Predictions of a model fitted to DFT for possibly hypothetical materials:

[ML-r2SCAN] Rb4SnGeO6 (Cmcm): electron polaron binding = 117 meV
[ML-r2SCAN+rVV10] KCuC2V2O8 (C2/m, monoclinic): magnetisation = 0.095 T
[ML-r2SCAN+rVV10] In4ZnAs4Se (R3m, rhombohedral): distance to the next conduction band = 1.14 eV
[ML-r2SCAN] Ti3Si2B2 (P-3m1, trigonal): unscreened plasma energy of free electrons = 3.76 eV